A fitted model's guesses for possibly hypothetical materials:

We ran ML-HSE on (NH4)3V3O6N3H3·H2O in No. 4 and found that its predicted E_gap is 4.12 eV.